Machine-learning estimates, not calculations

We ran surrogate HSE06 on substitutional Li on the In site paired with Be on the In sublattice at nearest-neighbour distance in crystalline InGaZnO4, with Ga and Zn ordered in rows (remark: shallow levels aren't counted) and found that its energy of the -1/-2 transition below the conduction band bottom is 1.61 eV.
We ran surrogate HSE06 on Ga on Al's site next to Te on N's site in wurtzite AlN (P63mc) (remark: shallow levels aren't counted) and found that its depth of the +1/0 level below the CBM is 0.52 eV.
We ran ML-HSE06 on the Ge-on-Ga substitution adjacent to Nb at a site normally held by Ga in zinc-blende GaAs (F-43m) (remark: shallow levels aren't counted) and found that its E_C − ε(+2/+1) is 0.93 eV.
We ran ML-predicted HSE06 on a Sb_Si substitution next to Y replacing a Si atom in silicon (remark: shallow levels aren't counted) and found that its +1/0 thermodynamic level below the CBM is 0.94 eV.
When Ti in place of one Zr atom beside Ba at a Zr site in monoclinic ZrO2 is calculated with ML-predicted HSE06 (remark: shallow levels aren't counted), the ε(0/-2) measured down from the conduction band edge is 3.46 eV.
When Nb on W's site next to Ti on W's site in bulk 2H-WS2 is calculated with estimated HSE06 (remark: shallow levels aren't counted), the ε(-1/-2) measured down from the conduction band edge is 0.84 eV.
We ran estimated HSE06 on manganese substituting for cerium paired with interstitial sodium in fluorite CeO2 (remark: shallow levels aren't counted) and found that its distance of the +1/0 level below the conduction band is 1.84 eV.
When a complex of an In atom occupying an Al site and Ti replacing an Al atom in α-Al2O3 is calculated with estimated HSE06 (remark: shallow levels aren't counted), the +1/0 thermodynamic level below the CBM is 4.04 eV.
When the nearest-neighbour pair of the Si_Sr substitutional defect and one N atom in an interstitial position in tetragonal SrTiO3 is calculated with ML-predicted HSE06 (remark: shallow levels aren't counted), the transition level below conduction band (+1/0) is 0.32 eV.
When a complex of substitutional Zn on the C site and B occupying one C site at nearest-neighbour separation in 4H-SiC (P63mc) is calculated with surrogate HSE06 (remark: shallow levels aren't counted), the distance of the -2/-3 level below the conduction band is 0.55 eV.
When Cu substituting for Ti paired with S substituting for O at nearest-neighbour distance in anatase TiO2 is calculated with surrogate HSE06 (remark: shallow levels aren't counted), the distance of the -1/-3 level below the conduction band is 1.05 eV.
We ran surrogate HSE06 on the nearest-neighbour pair of Pd on the C sublattice and the H_i defect in diamond (remark: shallow levels aren't counted) and found that its +1/0 thermodynamic level below the CBM is 3.78 eV.